Values estimated by a neural network for known or invented materials (not simulated directly):

CaAg2HfF8 (space group Cm)
functional: ML-r²SCAN
electron density of states mass: 0.6 m_e

SrMoON2 (space group Pmc21)
functional: ML-r²SCAN
electron density of states mass: 1.7 m_e

Lu2GeO4 (space group Pbam, orthorhombic)
functional: ML-r²SCAN
electron density of states mass: 1.2 m_e

NaO2 (space group Pnnm)
functional: ML-r²SCAN
electron density of states mass: 10 m_e